# Output of a DFT surrogate for possibly hypothetical materials

1. Nb5N6(10-12)/RbDyS2(10-14) interface: ML-r²SCAN+rVV10 with HSE06 band edges (remark: this method failed a lab check; 4f levels left out) E_c − E_F at the interface 0.51 eV
2. LaB6(111)/ErAuSn(100) interface: ML-r²SCAN+rVV10 with HSE06 band edges (remark: this method failed a lab check; 4f levels left out) E_c − E_F at the interface 0.19 eV
3. YSb(100)/HoNiSb(100) interface: ML-r²SCAN+rVV10 with HSE06 band edges (remark: this method failed a lab check; 4f levels left out) E_c − E_F at the interface 0.29 eV
4. P-3m1 Ta2C(01-11) on P4/nmm LaOBr(001): ML-r²SCAN+rVV10 with HSE06 band edges (remark: this method failed a lab check) E_c − E_F at the interface 1.14 eV
5. Mo5Si3(100)/TiO2(112) [I4_1/amd] interface: ML-r²SCAN+rVV10 with HSE06 band edges (remark: this method failed a lab check) E_c − E_F at the interface 0.22 eV
6. Ni3Sn4(001)/LaCuO2(01-12) interface: ML-r²SCAN+rVV10 with HSE06 band edges (remark: this method failed a lab check) E_c − E_F at the interface 1.51 eV
7. Ta(111)/CaMg2Bi2(10-11) interface: ML-r²SCAN+rVV10 with HSE06 band edges (remark: this method failed a lab check) E_c − E_F at the interface 0.32 eV
8. Pbam Y4C5(010) on P63/mmc MoTe2(0001): ML-r²SCAN+rVV10 with HSE06 band edges (remark: this method failed a lab check) E_c − E_F at the interface 0.32 eV
9. WTe2(001)/LaCrO3(001) interface: ML-r²SCAN+rVV10 with HSE06 band edges (remark: this method failed a lab check) E_c − E_F at the interface 2.77 eV
10. Hf(0001)/IrF3(01-12) interface: ML-r²SCAN+rVV10 with HSE06 band edges (remark: this method failed a lab check) E_c − E_F at the interface 2.19 eV
11. Pbcn W2C(101) on Pm-3m BaSnO3(100), fit 3: ML-r²SCAN+rVV10 with HSE06 band edges (remark: this method failed a lab check) E_c − E_F at the interface -0.55 eV
12. TmAu(110)/RbBr(100) interface: ML-r²SCAN+rVV10 with HSE06 band edges (remark: this method failed a lab check; 4f levels left out) E_c − E_F at the interface 0.67 eV
13. Zr5Ge3(10-10)/NiH2(100) [Pnma] interface: ML-r²SCAN+rVV10 with HSE06 band edges (remark: this method failed a lab check) E_c − E_F at the interface 0.96 eV
14. Ti2InN(0001)/Ag2SeO4(011) interface: ML-r²SCAN+rVV10 with HSE06 band edges (remark: this method failed a lab check) E_c − E_F at the interface 0.06 eV
15. Fm-3m Al(110) on R-3m CdCl2(0001): ML-r²SCAN+rVV10 with HSE06 band edges (remark: this method failed a lab check) E_c − E_F at the interface 0.22 eV
16. hexagonal C(0001)/PdP2O6(010) interface: ML-r²SCAN+rVV10 with HSE06 band edges (remark: this method failed a lab check) E_c − E_F at the interface 1.16 eV